Estimates only: a machine-learned model predicted what each named method would give, and no value below is a calculation or measurement. Some random noise has been added.

For the segregation energy (final minus initial energy as the dopant leaves the semiconductor interior for the best interface site) of In occupying one Si site at the junction of YGe and silicon (110) (remark: an idealized interface), estimated r2SCAN meta-GGA yields about -1.5 eV.
In estimated r2SCAN meta-GGA, the interfacial segregation energy (energy at the preferred interface site, taking the semiconductor interior as zero) associated with the Mn interstitial at the plane of contact between amorphous Al<sub>2</sub>Si<sub>2</sub>O<sub>7</sub> and germanium (100) (remark: an idealized interface; a learned potential made the glass) is -2.2 eV.
For the segregation energy per dopant atom of Al at a site normally held by Si at the buried interface of thulium (hcp)-covered SiGe (110) (remark: an idealized interface), estimated r2SCAN meta-GGA yields -1.1 eV.
Applied to one W atom in an interstitial position at an interface site in the Yb<sub>3</sub>Ge<sub>5</sub>/germanium (111) stack (remark: an idealized interface), estimated r2SCAN meta-GGA gives the segregation energy (dopant energy at the best interface site minus that inside the semiconductor) as about -1.12 eV.
The interface segregation energy that estimated r2SCAN meta-GGA assigns to Na at an interstitial site located at the germanium (110)/zirconium disilicide boundary (remark: an idealized interface) is -1.3 eV.
Question: For substitutional Bi on the Si site at an interface site in the Ir<sub>2</sub>Si (Co2Si type)/silicon (111) stack (remark: an idealized interface), what is the segregation energy in estimated r2SCAN meta-GGA? Answer: -1.2 eV.
Using estimated r2SCAN meta-GGA, we find that the interfacial dopant segregation energy for the In-on-Si substitution sitting between the Rh<sub>2</sub>Si film and the silicon (111) surface (remark: an idealized interface) is -1.05 eV.
For a system consisting of thallium (hcp) on SiGe (110) with interstitial F at the interface (remark: an idealized interface), the estimated r2SCAN meta-GGA segregation energy per atom (most stable interface position minus a position inside the semiconductor) is about -1.99 eV.
The estimated r2SCAN meta-GGA number for the segregation energy (dopant energy at the best interface site minus that inside the semiconductor) of Nb at an interstitial site at the interface that silicon (100) forms with amorphous Al<sub>2</sub>Ti<sub>2</sub>O<sub>7</sub> (remark: an idealized interface; a learned potential made the glass) is 0.2 eV.
Estimated r2SCAN meta-GGA predicts the energy of segregation (dopant at the optimal interface site minus dopant in the semiconductor) for the AuGa/SiGe (110) heterointerface hosting a single C atom replacing Si (remark: an idealized interface) to be about -0.9 eV.
The segregation energy (energy change on moving the dopant from inside the semiconductor to its most stable interface site) for As substituting for Si at the interface of SiGe (100) with an overlayer of Yb<sub>3</sub>Si<sub>5</sub> (AlB2 type with ordered vacancies) (remark: an idealized interface), according to estimated r2SCAN meta-GGA, is -1.8 eV.
The dopant segregation energy for the P-on-Si substitution at the buried interface of aluminum-covered silicon (111) (remark: an idealized interface), according to estimated r2SCAN meta-GGA, is about -1.0 eV.
Using estimated r2SCAN meta-GGA, we find that the segregation energy for the F interstitial in the interfacial region of tungsten/germanium (100) (remark: an idealized interface) is -0.8 eV.
The table lists the estimated r2SCAN meta-GGA solute segregation energy (energy with the dopant at its preferred interface site less that with it in the semiconductor) for one W atom in an interstitial position sitting between the PdIn film and the germanium (100) surface (remark: an idealized interface) as -1.96 eV.
In estimated r2SCAN meta-GGA, the segregation energy (dopant energy at the best interface site minus that inside the semiconductor) associated with S at a site normally held by Si at the AuZn/silicon (110) interface (remark: an idealized interface) is -2.2 eV.
According to estimated r2SCAN meta-GGA, the segregation energy (energy change on moving the dopant from inside the semiconductor to its most stable interface site) for the H_i defect at the junction of tin and silicon (111) (remark: an idealized interface) equals -1.32 eV.
Going by estimated r2SCAN meta-GGA, the segregation energy for the lead/silicon (110) heterointerface hosting a single vanadium interstitial (remark: an idealized interface) should be about -1.0 eV.
Modelling interstitial Ti at the silicon (110) face beneath a layer of Pt<sub>3</sub>In (remark: an idealized interface) with estimated r2SCAN meta-GGA, one finds that the interface segregation energy (lowest-energy interface site minus semiconductor bulk site) is -1.9 eV.
